Approximate values: calculated results with some random noise added.

In the case of a complex of a Si antisite on the C site and a F interstitial defect in 4H-silicon carbide (P6$_3$mc, No. 186), the metastable transition level below conduction band (0/-1) from approximate HSE06 is about 2.02 eV.
For the metastable transition level below conduction band (+4/+3) for a complex of C substituting for O and Ge substituting for Ga in monoclinic gallium(III) oxide, the approximate HSE06 value is about 2.67 eV.
For the metastable transition level below conduction band (+7/+6) for a complex of C substituting for O and an O vacancy defect in monoclinic hafnia (P2$_1$/c, No. 14) (remark: C_O–v_O(+6) may not be converged), the approximate HSE06 value is 5.44 eV.
Density functional theory with approximate HSE06 puts the metastable transition level below conduction band (+2/+1) for N on O's site in InGaZnO4 (P2/m, an ordered alloy) at 1.5 eV.
Question: For C on O's site next to a vacancy of O in α-Al2O3 (R-3c) (remark: C_O–v_O(+4) may not be converged), what is the metastable transition level below conduction band (+4/+3) in approximate HSE06? Answer: about 6.1 eV.
We report the approximate HSE06 metastable transition level below conduction band (+6/+5) for a complex of S substituting for O and W substituting for Hf in baddeleyite-type hafnia (remark: S_O–W_Hf(+6) may not be converged; the host may rearrange around S_O–W_Hf(+6); a level of S_O–W_Hf may be missing) as about 4.4 eV.
Property: metastable transition level below conduction band (+3/+2); system: a complex of B substituting for C and Mg substituting for Si in 4H-silicon carbide (P6$_3$mc, No. 186) (remark: B_C–Mg_Si(+3) can rearrange into a lower defect; B_C–Mg_Si can rearrange into a lower defect); approximate HSE06 value: about 2.05 eV.
For Sr substituting for Zr in baddeleyite (zirconium dioxide), the approximate HSE06 metastable transition level below conduction band (-1/-2) is 3.87 eV.
Result for a complex of Al substituting for Zn and Sn substituting for Zn in zinc(II) oxide, approximate HSE06 level, metastable transition level below conduction band (+3/+2): about 0.61 eV.
Next is a complex of Ge substituting for Zr and Y substituting for Zr in m-zirconium dioxide, where approximate HSE06 puts the metastable transition level below conduction band (-2/-3) at about 1.8 eV.
Method: approximate HSE06; property: metastable transition level below conduction band (+7/+6); structure: Lu on Hf's site next to S on O's site in monoclinic HfO2 (P21/c) (remark: Lu_Hf–S_O(+7) may not be converged; a level of Lu_Hf–S_O may be missing); value: 4.42 eV.
Within approximate HSE06, the metastable transition level below conduction band (+1/0) for a complex of Al substituting for Ge and Al substituting for Ge in alpha-quartz germania (remark: the host may rearrange around Al_Ge–Al_Ge(+1); a lower state of Al_Ge–Al_Ge(+1) may be missing; the host may rearrange around Al_Ge–Al_Ge(0)) comes to about 3.89 eV.
We report the approximate HSE06 metastable transition level below conduction band (0/-1) for N on As's site next to S on As's site in zinc-blende GaAs (F-43m) (remark: the host may rearrange around N_As–S_As(-1)) as 0.1 eV.
Evaluating the metastable transition level below conduction band (0/-1) for an O interstitial in o-hafnia (Pca2$_1$, No. 29) with approximate HSE06 gives about 3.29 eV.
Approximate HSE06 predicts the metastable transition level below conduction band (+1/0) for Al on Sc's site next to interstitial H in cubic Sc2O3 (Ia-3) to be -0.34 eV.
For C on O's site next to Si on Hf's site in HfO2 (Pca21) (remark: some electrons of C_O–Si_Hf(-4) may be the host's own), the metastable transition level below conduction band (-3/-4) at the approximate HSE06 level of theory is about 1.03 eV.
